## amorphous Si0.68Mg0.32OxNy (N/(N+O) = 0.2)
ML-r2SCAN+rVV10 results
remark: a learned potential made the glass
density: 2.71 g/cm³

## ordered Mg0.8Cd0.2O (P21/m), H interstitial (H(i))
ML-HSE06 hybrid DFT results
remark: further charges may be stable
transition level above valence band (+1/0): 3.79 eV